Machine-learning estimates, not calculations

tetragonal HfO<sub>2</sub>(100) covered by KPrO<sub>2</sub>(10-14) by ML-predicted r2SCAN+rVV10 → work of separation per unit area 1.57 J m⁻²
cubic La(111) covered by Au(111) by ML-predicted r2SCAN+rVV10 → work of separation per unit area 2.93 J m⁻²
Cd(0001)/AlF<sub>3</sub>(11−20) (rhombohedral trifluoride structure) by ML-predicted r2SCAN+rVV10 (remark: this method failed a lab check: a work of adhesion's change between two substrates) → interface separation energy 0.25 J m⁻²
Pm-3m Pd3Sn(100) on I-42m Ag2ZnSnS4(001) by ML-predicted r2SCAN+rVV10 (remark: this method failed a lab check: work of separation) → work of separation per unit area 1.58 J m⁻²
P6/mmm MgB2(10-11) on Cmcm ZrSi2(001) by ML-predicted r2SCAN+rVV10 → work of separation per unit area 2.29 J m⁻²
TmIn<sub>3</sub>(111) covered by Pt(111) by ML-predicted r2SCAN+rVV10 → work of separation per unit area 3.65 J m⁻²
Fd-3m YIr2(110) on R-3m RbLaSe2(10-14) by ML-predicted r2SCAN+rVV10 (remark: this method failed a lab check: work of separation) → work of separation per unit area 1.55 J m⁻²
Ag<sub>3</sub>PO<sub>4</sub>(100) covered by TiAl(001) by ML-predicted r2SCAN+rVV10 (remark: this method failed a lab check: work of separation) → work of separation per unit area 4.18 J m⁻²
Hf(0001)/PbF<sub>2</sub>(111) (fluorite structure) by ML-predicted r2SCAN+rVV10 (remark: this method failed a lab check: a work of adhesion's change between two substrates) → interface separation energy 2.48 J m⁻²
Pm-3m Cu3Au(100) on Pm-3m ZrRu(110) by ML-predicted r2SCAN+rVV10 → work of separation per unit area 4.04 J m⁻²
NbB<sub>2</sub>(10-11) covered by TiB<sub>2</sub>(10-11) by ML-predicted r2SCAN+rVV10 → work of separation per unit area 5.67 J m⁻²
CoSi<sub>2</sub>(110) covered by TiB<sub>2</sub>(0001) by ML-predicted r2SCAN+rVV10 → work of separation per unit area 5.15 J m⁻²